Surrogate-model predictions for possibly hypothetical materials (not simulated directly).

Calculations on Mg2Ni11O13 [Immm] with ML-r2SCAN+U and HSE06 yield an ionic permittivity of 6.6.

With ML-r²SCAN, we obtain for tribarium tungstate [R-3] an ionic permittivity of 12.6.

With ML-r²SCAN, we obtain for Nb2RuPdBi2 [I-42d] an ionic permittivity of 12.8.

With ML-r2SCAN+U and HSE06, we obtain for Zn2VO2(GaO3) [Pbam] an ionic permittivity of 11.6.

Calculations on antifluorite dipotassium sulfide with ML-r2SCAN and r2SCAN+rVV10 yield an ionic permittivity of 2.52.

With ML-r2SCAN and HSE06, we obtain for KRbCu2As2O8 [Cmce] an ionic permittivity of 4.29.

With ML-PBEsol+U, we obtain for CaZr2O5 [Cmcm] an ionic permittivity of 10.1.

With ML-r2SCAN+U and HSE06, we obtain for NiCo2(AsO4)2 [P2_1/c] an ionic permittivity of 4.18.

Calculations on KNa2LiY2Ta2O10 [P4/nmm] with ML-r2SCAN and HSE06 yield an ionic permittivity of 11.0.

With ML-r²SCAN, we obtain for Ba2(TeO4)(OH)2 [C2/c] an ionic permittivity of 7.7.

Calculations on K2SrCr2O8 [R-3m] with ML-r²SCAN yield an ionic permittivity of 7.5.

With ML-r2SCAN+U and HSE06, we obtain for FePdPtTiO6 [C2/m] an ionic permittivity of 12.1.

Calculations on HgRh2F8 [P2_1/c] with ML-r2SCAN and HSE06 yield an ionic permittivity of 3.34.

Calculations on Ba4TeO2S [Imma] with ML-r2SCAN and r2SCAN+rVV10 yield an ionic permittivity of 13.5.

With ML-r2SCAN and HSE06, we obtain for Be2UO2(PO4)2 [P21/c] an ionic permittivity of 3.60.

Calculations on cesium strontium bromide [P6_3/mmc] with ML-r2SCAN+U+rVV10 and HSE06 yield an ionic permittivity of 4.36.

With ML-r2SCAN+U and HSE06, we obtain for Co8GaO4(PO4)3F4 [P2_1] an ionic permittivity of 4.8.

Calculations on zinc gallium selenide [I-42m] with ML-r2SCAN and r2SCAN+rVV10 yield an ionic permittivity of 2.92.

Calculations on BaCd(SeO3)2 [Pnma] with ML-r²SCAN yield an ionic permittivity of 6.8.

Calculations on CaTiTeSe6 [P312] with ML-r²SCAN yield an ionic permittivity of 24.3.

Calculations on SrAg2GeS4 [I222] with ML-r²SCAN yield an ionic permittivity of 6.5.

With ML-r²SCAN, we obtain for SrCa3O4 [P-62c] an ionic permittivity of 11.3.

Calculations on In2BiP3O12 [P6_3/m] with ML-r²SCAN yield an ionic permittivity of 7.7.

Calculations on CsTaTePt2O10 [P312] with ML-r²SCAN yield an ionic permittivity of 4.8.